ML estimates for known or invented materials (not simulated directly)

When Nb2(PAl4)3 [C2/c] is calculated with ML-DFT (r2SCAN), the ħω_p is 3.1 eV.
When RuO2 on Ga2AsSb(110) is calculated with ML-DFT (r2SCAN), the interfacial energy per unit area (γ_int) is -2.2 J/m2.
We ran ML-DFT (LDA) on the (0001) trigonal FeZn2 surface [#164] and found that its work function is 4.6 eV.
When a H interstitial in rhombohedral ZnAl31As31Po [#160] is calculated with an ML model of the study of a defect (r2SCAN+rVV10, against HSE06's band edges) (remark: further charges may be stable), the mid-gap defect formation energy in the most favourable chemical-potential limit is 1.6 eV.